A fitted model's guesses for known or invented materials:

ML-r²SCAN+rVV10 gives As4SiSr4 (#218) a shear modulus of 30.2 GPa.